Surrogate-model predictions

[surrogate r2SCAN+rVV10] Ti5Si3 (10-10) [P63/mcm]/Co (100) [Fm-3m]: work per unit area to separate the interface into two free surfaces = 5.21 J m-2
[surrogate r2SCAN+rVV10] P4/mmm TaRu(101) on P63/mmc Pt2B(0001): work per unit area to separate the interface into two free surfaces = 4.58 J m-2
[surrogate r2SCAN+rVV10] HfB2 (10-11) [P6/mmm]/SrIn2O4 (101) [Pnma] (remark: this method failed a lab check: work of separation): work per unit area to separate the interface into two free surfaces = 1.92 J m-2
[surrogate r2SCAN+rVV10] DyCl3 (001) [Cmcm]/SrZn2P2 (0001) [P-3m1]: work per unit area to separate the interface into two free surfaces = 0.27 J m-2
[surrogate r2SCAN+rVV10] V (111) [Im-3m]/FeRh (111) [Pm-3m]: work per unit area to separate the interface into two free surfaces = 5.86 J m-2
[surrogate r2SCAN+rVV10] NdTe (100) [Fm-3m]/In4Se3 (010) [Pnnm] (remark: this method failed a lab check: work of separation): work per unit area to separate the interface into two free surfaces = 0.4 J m-2
[surrogate r2SCAN+rVV10] Nb3Al2C (100) [P4132]/ZnSiN2 (010) [Pna21] (remark: this method failed a lab check: work of separation): work per unit area to separate the interface into two free surfaces = 2.86 J m-2
[surrogate r2SCAN+rVV10] SrTe (100) [Fm-3m]/PbSe (110) [Fm-3m]: work per unit area to separate the interface into two free surfaces = 0.45 J m-2
[surrogate r2SCAN+rVV10] RuAl (110) [Pm-3m]/MgB2 (0001) [P6/mmm]: work per unit area to separate the interface into two free surfaces = 5.11 J m-2
[surrogate r2SCAN+rVV10] Ba (110)/TaN-terminated TaN (0001) (ε-TaN structure) (remark: this method has passed no lab check, and failed one on pairs that react): reversible work per unit area to separate the interface into two free surfaces = 2.62 J m-2
[surrogate r2SCAN+rVV10] ZrIr3 (111) [Pm-3m]/InSb (111)A [F-43m] (remark: this method failed a lab check: work of separation): work per unit area to separate the interface into two free surfaces = 2.27 J m-2
[surrogate r2SCAN+rVV10] ErMg (110) [Pm-3m]/CdSe (110) [F-43m] (remark: this method failed a lab check: work of separation): work per unit area to separate the interface into two free surfaces = 1.84 J m-2
[surrogate r2SCAN+rVV10] Au (100) [Fm-3m]/PbSe (111) [Fm-3m] (remark: this method failed a lab check: work of separation): work per unit area to separate the interface into two free surfaces = 0.72 J m-2
[surrogate r2SCAN+rVV10] TaNi3 (001) [Pmmn]/NbTe2 (20-1) [C2/m]: work per unit area to separate the interface into two free surfaces = 1.82 J m-2
[surrogate r2SCAN+rVV10] TiW (110) [Fd-3m] [bcc (110)]/NbTe4 (100) [P4/mcc]: work per unit area to separate the interface into two free surfaces = 2.32 J m-2
[surrogate r2SCAN+rVV10] Pm-3m RbAu(110) on Fd-3m C(110): work per unit area to separate the interface into two free surfaces = 0.98 J m-2
[surrogate r2SCAN+rVV10] Cr3C2 (101) [Pnma]/NbO (100) [Pm-3m]: work per unit area to separate the interface into two free surfaces = 4.52 J m-2
[surrogate r2SCAN+rVV10] Pm-3m CuAu3(110) on P63/mcm Zr5Al3C(10-10): work per unit area to separate the interface into two free surfaces = 3.57 J m-2
[surrogate r2SCAN+rVV10] PrB6 (111) [Pm-3m]/ZnGa2O4 (111) [Fd-3m] (remark: this method failed a lab check: work of separation): work per unit area to separate the interface into two free surfaces = 1.91 J m-2
[surrogate r2SCAN+rVV10] VRh3 (100) [Pm-3m]/ZrO2 (110) [Fm-3m] (remark: this method failed a lab check: work of separation): work per unit area to separate the interface into two free surfaces = 2.32 J m-2
[surrogate r2SCAN+rVV10] Pm-3m Ni3Ge(110) on P63/mmc Lu(0001): work per unit area to separate the interface into two free surfaces = 4.62 J m-2
[surrogate r2SCAN+rVV10] CuAl2 (110) [I4/mcm]/PdTe (0001) [P63/mmc]: work per unit area to separate the interface into two free surfaces = 2.87 J m-2
[surrogate r2SCAN+rVV10] CuAlTe2 (103) [I-42d]/NaScO2 (0001) [R-3m]: work per unit area to separate the interface into two free surfaces = 0.56 J m-2
[surrogate r2SCAN+rVV10] Co (10-10) [P63/mmc]/CuAl (10-1) [C2/m]: work per unit area to separate the interface into two free surfaces = 3.92 J m-2
[surrogate r2SCAN+rVV10] Fm-3m ScS(100) on C2/m Sb2AsS2(20-1) (remark: this method failed a lab check: work of separation): work per unit area to separate the interface into two free surfaces = 0.56 J m-2
[surrogate r2SCAN+rVV10] SrGeTeO6 (11-20) [P312]/BeAl2O4 (100) [Pnma]: work per unit area to separate the interface into two free surfaces = 2.08 J m-2
[surrogate r2SCAN+rVV10] Ti3Al (10-10) [P63/mmc]/MgB9N (0001) [R-3m] (remark: this method failed a lab check: work of separation): work per unit area to separate the interface into two free surfaces = 4.48 J m-2
[surrogate r2SCAN+rVV10] NiS (11-20) [R3m]/La3TaO7 (001) [Cmcm] (remark: this method failed a lab check: work of separation): work per unit area to separate the interface into two free surfaces = 1 J m-2
[surrogate r2SCAN+rVV10] Co (10-10) [P63/mmc]/Mo5Ge3 (110) [I4/mcm]: work per unit area to separate the interface into two free surfaces = 4.04 J m-2
[surrogate r2SCAN+rVV10] FeNi3 (100) [Pm-3m]/Nb3Te4 (10-10) [P63/m]: work per unit area to separate the interface into two free surfaces = 2.22 J m-2
[surrogate r2SCAN+rVV10] P63/mmc Pm(0001) on Pm-3m TiRu(111): work per unit area to separate the interface into two free surfaces = 3.58 J m-2
[surrogate r2SCAN+rVV10] Fm-3m Rh(111) on P4/nmm SrHCl(001) (remark: this method failed a lab check: work of separation): work per unit area to separate the interface into two free surfaces = 0.65 J m-2